Properties predicted by machine learning for materials that may not exist (not calculations)

## Na2Te2 (sodium ditelluride) (P-1)
ML-r²SCAN results
binding energy of the electron polaron: 20 meV

## Ba2MgS3 (P-3m1)
ML-r²SCAN results
binding energy of the electron polaron: 77 meV

## BaAlCH (P3m1)
ML-r²SCAN results
binding energy of the electron polaron: 56 meV

## EuGd6YO12 (R-3)
ML-r²SCAN results
binding energy of the electron polaron: 229 meV